All results below come from a machine-learned surrogate that estimates what the named method would give; none is a calculation or measurement. Some random noise has been added.

In the surrogate r²SCAN+rVV10 description of an interface holding titanium at a dose of 1.2e15 cm^-2 between NiAl (110) and Y-terminated aluminium diboride-type YB₂ (112̄1) (remark: this method has passed no lab check, and failed one on pairs that react), the work of separation after relaxation is 3.07 J/m^2.
Using surrogate DFT-r2SCAN, we find that the relaxed separation work for the Au (111)/Mo-terminated A15-type Mo₃Si (001) junction incorporating sulfur impurities at 6.3e14 cm⁻² (remark: not checked against measurements) is 0.2 J/m^2.
The short answer is that the surrogate r²SCAN+rVV10 relaxed adhesion energy (work per area to split the interface, minimized over which surface keeps the impurity) for HfO₂ (111) (baddeleyite type) coated with Cr (110), with chlorine at a coverage of 0.88 ML at the boundary (remark: this method failed a lab check: a work of adhesion's change between two substrates) is 0.47 J/m^2.
For the Sb (0001)/anti-CdI2-type Ta₂C (011̄1) interface with fluorine at a dose of 3.3e14 cm^-2 (remark: not checked against measurements), surrogate DFT-r2SCAN gives the work of separation after relaxation as about 0.58 J/m^2.
Surrogate DFT-r2SCAN impurity-modified work of separation for the Ir (111)/HfO₂ (101) (tetragonal zirconia type) stack with 11.1 atoms of fluorine per square nanometre between the layers (remark: not checked against measurements): 1.6 J/m^2.
Checked the surrogate r²SCAN+rVV10 relaxed separation energy per unit area for the In (101)-on-fluorite-type CeO₂ (111) interface carrying hydrogen impurities at 1.3e15 cm⁻² (remark: this method failed a lab check: a work of adhesion's change between two substrates) and got about 0.4 J/m^2.
For Al₃Sc (111) on rock salt-type HfC (001) with oxygen at a coverage of 3/4 ML trapped beneath the film (remark: not checked against measurements), we find the surrogate DFT-r2SCAN film-substrate work of separation (including relaxation, with the impurity remaining on the surface where it is more stable) to be about 0.4 J/m^2.
With the surrogate DFT-r2SCAN functional, the impurity-modified work of separation for Bi (0001) bonded to A-type sesquioxide-type La₂O₃ (0001) with magnesium impurities at 1.1e15 cm⁻² in between (remark: not checked against measurements) works out to 1.0 J/m^2.
Density functional theory with surrogate r²SCAN+rVV10 puts the work of separation for the Au (111)/MnP-type PdSi (111) junction incorporating hydrogen impurities at 9.8e14 cm⁻² (remark: this method has passed no lab check, and failed one on pairs that react) at 1.51 J/m^2.
For a system consisting of the W (110)/FeSi-type RhSi (001) junction incorporating carbon at a dose of 5.7e14 cm^-2 (remark: not checked against measurements), the surrogate DFT-r2SCAN work of separation is 2.4 J/m^2.
Our surrogate DFT-r2SCAN estimate of the relaxed work of separation (impurity left on the energetically preferred surface) for an interface holding chlorine at 6.2 atoms per nm² between Ag (111) and anti-rutile-type Ti₂N (101) (remark: not checked against measurements) is 0.2 J/m^2.
For the Os (0001)-on-δ-MoN-type MoN (101̄0) interface carrying nitrogen at 0.80 monolayer coverage (remark: not checked against measurements), surrogate DFT-r2SCAN gives the relaxed separation work as 1.07 J/m^2.
Within surrogate r²SCAN+rVV10, the relaxed interfacial work of separation for the interface between K (110) and TaN (110) (rock salt type) containing a sheet density of 9.8e14 carbon atoms per cm² (remark: this method has passed no lab check, and failed one on pairs that react) comes to 2.14 J/m^2.
Surrogate r²SCAN+rVV10 predicts the work of separation (relaxed separated slabs minus the joined interface, per unit area, with the impurity on its preferred side) for a layer of Os (0001) on a substrate of Pt-terminated delafossite-type PtCoO₂ (0001) with 10.4 hydrogen atoms per square nanometre sandwiched between them (remark: this method has passed no lab check, and failed one on pairs that react) to be 3.0 J/m^2.
Method: surrogate DFT-r2SCAN; property: relaxed separation energy per unit area; structure: the Cu (111)/anti-anatase-type Mo₂N (001) interface with fluorine at an areal density of 11.1 nm^-2 (remark: not checked against measurements); value: 0.9 J/m^2.
Our surrogate r²SCAN+rVV10 estimate of the relaxed work of separation (impurity left on the energetically preferred surface) for TiSi-terminated Mn5Si3-type Ti₅Si₃ (101̄1) covered first with 2.5e14 atoms/cm² of carbon and then with Cu (001) (remark: this method has passed no lab check, and failed one on pairs that react) is 2.8 J/m^2.
The surrogate r²SCAN+rVV10 number for the work of adhesion (energy per area to part the interface into relaxed surfaces, leaving the impurity where the energy is lower) of V (110) in contact with rock salt-type NaF (001) across an interface containing 1.3e15 silicon atoms per square centimetre (remark: this method failed a lab check: a work of adhesion's change between two substrates) is 0.41 J/m^2.
